Source of all values: a machine-learned model estimating the named method's output, not calculations or measurements. Some random noise has been added.

The value we adopt for the ML-estimated HSE06 association energy (neutral defects, > 0 is attractive) of Ni on Ge's site next to Ru on Si's site in zinc-blende SiGe (F-43m, an ordered alloy) is 0.4 eV.
The ML-estimated HSE06 data give the binding energy (positive if they attract) (between neutral defects) for a Sb-for-Si substitution neighboring the vanadium interstitial in zincblende Si0.5Ge0.5 (long-range-ordered alloy) as about 0.1 eV.
If you need the pairing energy (neutral defects, isolated defects minus complex) for the complex formed by substitutional titanium and substitutional fluorine in α-Ge, ML-estimated HSE06 gives 2.4 eV.
For a P-on-Si substitution adjacent to the Na interstitial in zinc-blende Si<sub>0.5</sub>Ge<sub>0.5</sub> (ordered alloy structure), ML-estimated HSE06 gives the pairing energy (neutral pair from neutral constituents, > 0 is attractive) as about 0.55 eV.
The ML-estimated HSE06 result for the interstitial detachment energy (cost of moving the added interstitial far from the cluster, all species neutral) of the defect in diamond cubic elemental silicon made by adding B at an interstitial site to a single Ge2V defect is 7.12 eV.
The ML-estimated HSE06 neutral-interstitial binding energy for a monovacancy with three P substituted in its first shell in Ge (germanium) with Al at an interstitial site attached is about 5.12 eV.
ML-estimated HSE06 | the complex formed when an interstitial Li atom joins a complex of one vacancy and two Bi on adjoining lattice sites in diamond cubic Si (Fd-3m) | capture energy (drop in energy on adding one neutral interstitial to the neutral cluster) | 0.9 eV
The predicted binding energy (positive if they attract) (between neutral defects) for the Fe-Au pair (Fe_Ge–Au_Ge) in zinc-blende Si0.5Ge0.5 (F-43m, No. 216, atomically ordered alloy), using ML-estimated HSE06, is 0.65 eV.
Question: For Mg on Si's site next to Se on Si's site in diamond cubic Si (Fd-3m), what is the binding energy E<sub>b</sub> (positive if bound) for neutral pair from neutral constituents in ML-estimated HSE06? Answer: 2.5 eV.
Using ML-estimated HSE06, we find that the pair binding energy (positive means attraction) for neutral defects for a selenium-on-silicon substitution adjacent to a fluorine-on-silicon substitution in zincblende SiGe (ordered alloy phase) is 1.3 eV.
In ML-estimated HSE06, the trapping energy (energy released when the neutral cluster binds one more neutral interstitial) associated with the S interstitial attached to a cluster of four C substituted next to a vacancy in diamond-cubic Ge (Fd-3m) is about 3.4 eV.
Density functional theory with ML-estimated HSE06 puts the E_bind (neutral defects, positive if bound) for a nearest-neighbor La_Si–La_Si pair in diamond cubic Si (Fd-3m) at 2.0 eV.
For an interstitial Ru atom held at a single BiV defect in Si-I, the sequential binding energy (energy with which the preformed neutral cluster holds one further neutral interstitial) expected from ML-estimated HSE06 is 3.0 eV.
If ML-estimated HSE06 is used for Ba on Si's site next to interstitial Na in zinc-blende SiGe (F-43m, an ordered alloy), the resulting E_b (positive means attraction) for neutral defects is 2.2 eV.
For Ni on Ge's site next to interstitial Ru in diamond-cubic Ge (Fd-3m), ML-estimated HSE06 gives the pair binding energy for neutral defects (positive = bound) as 1.9 eV.
At the ML-estimated HSE06 level, the stepwise interstitial binding energy for the Zr interstitial bound to the vacancy-dopant cluster B3V in diamond-cubic Ge (Fd-3m) (remark: all defects neutral) is 4.9 eV.
In the ML-estimated HSE06 description of a complex of Ru at an interstitial site and Fe at an interstitial site (Ru_i–Fe_i) in germanium, the binding energy (positive if they attract) (between neutral defects) is 1.9 eV.
